According to ML-r²SCAN+rVV10, Zr10Cu12Sn6Te27 (space group R-3m, no. 166) has an optical reflectivity R at 650 nm of 44.5 %.
According to ML-r2SCAN, Sr5Al7Ga6Co2Ag3 (space group P4mm) has an optical reflectivity R at 650 nm of 57.2 %.
According to ML-r2SCAN, Ca3Ga2Sb3 (space group R3m, no. 160) has an optical reflectivity R at 650 nm of 40.2 %.
According to ML-r2SCAN, Y3ZrGa12 (space group P4/mmm) has an optical reflectivity R at 650 nm of 66.1 %.
According to ML-r2SCAN, YPt3Zn2 (space group P63/mmc, no. 194) has an optical reflectivity R at 650 nm of 61.6 %.
According to ML-r2SCAN, Ca2Zn2Ga (space group Cmmm, no. 65) has an optical reflectivity R at 650 nm of 69.7 %.
At the ML-r2SCAN level, YAs4 (space group P4/mbm, no. 127) shows an optical reflectivity R at 650 nm of 49.1 %.
At the ML-r2SCAN level, CaIrBC (space group P4/nmm, no. 129) shows an optical reflectivity R at 650 nm of 48.8 %.
According to ML-r2SCAN, SrLaGe3 (space group I-42d) has an optical reflectivity R at 650 nm of 45.5 %.
According to ML-r2SCAN, Sr2FePt3Ga4 (space group P-4m2, no. 115) has an optical reflectivity R at 650 nm of 64.3 %.
According to ML-r2SCAN, BaAlAg2Au (space group F-43m, no. 216) has an optical reflectivity R at 650 nm of 67.8 %.
At the ML-r2SCAN level, LaFe6Cu2Si3Ni3B3 (space group P21/c) shows an optical reflectivity R at 650 nm of 54.4 %.